formula & functional & remark & effective workfunction Φ$_{eff}$ [eV] \\
\hline
crystalline Mg$_3$Mo/a-ZrO$_2$ stack, with 4.5 interfacial O atoms per nm² & ML-r2SCAN & a learned potential made the glass; this method failed a lab check & 3.49 \\
largely disordered CdSr/a-ZrO$_2$ stack & ML-r2SCAN & a learned potential made the glass; this method failed a lab check & 3.49 \\
largely disordered Al$_3$Pt/a-HfO$_2$ stack & ML-r2SCAN & a learned potential made the glass; this method failed a lab check & 3.47 \\
BaSi on amorphous HfO2 & ML-r2SCAN & a learned potential made the glass; this method failed a lab check & 3.30 \\
CdGa/a-ZrO$_2$ stack & ML-r2SCAN & a learned potential made the glass; this method failed a lab check & 3.90 \\
largely disordered PtTl/a-SiO$_2$ stack & ML-r2SCAN & a learned potential made the glass; this method failed a lab check & 3.89 \\
crystalline Ti$_3$Ru/a-ZrO$_2$ stack & ML-r2SCAN & a learned potential made the glass; this method failed a lab check & 3.62 \\
Pb3Mo on amorphous HfO2 & ML-r2SCAN & a learned potential made the glass; this method failed a lab check & 4.10 \\
CuMo/a-Al$_2$O$_3$ stack & ML-r2SCAN & a learned potential made the glass; this method failed a lab check & 3.97 \\
crystalline MoTaN$_2$/a-Al$_2$O$_3$ stack & ML-r2SCAN & a learned potential made the glass; this method failed a lab check & 4.86 \\
Ba$_3$Al/a-Al$_2$O$_3$ stack, with 4.5 interfacial O atoms per nm² & ML-r2SCAN & a learned potential made the glass; this method failed a lab check & 3.07 \\
Hf$_3$Sr/a-ZrO$_2$ stack, with 7 interfacial O atoms per nm² & ML-r2SCAN & a learned potential made the glass; this method failed a lab check & 3.46 \\